Estimates for ideal, clean interfaces

formula & method & remark & work of separation per unit area [J/m²] \\
\hline
YNi$_{2}$(110) (Fd$\bar{3}$m) on a Sr$_{3}$SnO(110) (Pm$\bar{3}$m) substrate & ML-r²SCAN+rVV10 & - & 2 \\
NdTe(100) (Fm$\bar{3}$m) on a CdZnTe$_{2}$(100) (P$\bar{4}$m2) [zincblende (110)] substrate & ML-r²SCAN+rVV10 & this method failed a lab check: work of separation & 0.7 \\
Mo$_{3}$Ge(111) (Pm$\bar{3}$n) on a ThNi$_{2}$(0001) (P6/mmm) substrate & ML-r²SCAN+rVV10 & - & 5.1 \\
PrB$_{6}$(111) (Pm$\bar{3}$m) on a SrCaGe(100) (Pnma) substrate & ML-r²SCAN+rVV10 & this method failed a lab check: work of separation & 0.9 \\
Nb$_{3}$Si$_{2}$(100) (P4/mbm) on a BaMoO$_{4}$(101) (I4$_{1}$/a) substrate & ML-r²SCAN+rVV10 & this method failed a lab check: work of separation & 1.6 \\
TiN(100) (Fm$\bar{3}$m) on a LaP(100) (Fm$\bar{3}$m) substrate & ML-r²SCAN+rVV10 & this method failed a lab check: work of separation & 1 \\
I4/mcm Ta2Ni(110) on R-3m PdCoO2(01-12) & ML-r²SCAN+rVV10 & - & 4.2 \\
Pm-3m YZn(100) on R-3m RbErS2(10-14) & ML-r²SCAN+rVV10 & this method failed a lab check: work of separation & 1.3 \\
BP(110) (F$\bar{4}$3m) on a TmNiSb(110) (F$\bar{4}$3m) substrate & ML-r²SCAN+rVV10 & - & 2.3 \\
CrO$_{2}$(100) (P4$_{2}$/mnm) on a Sr$_{3}$P$_{4}$(110) (Fdd2) substrate & ML-r²SCAN+rVV10 & this method failed a lab check: work of separation & 1.5 \\
Ba$_{2}$Nb$_{5}$O$_{9}$(001) (P4/mmm) on a NbO(100) (Pm$\bar{3}$m) substrate & ML-r²SCAN+rVV10 & - & 4 \\
Ir$_{3}$Si(101) (I4/mcm) on a Pt(100) (Fm$\bar{3}$m) substrate & ML-r²SCAN+rVV10 & - & 4.7 \\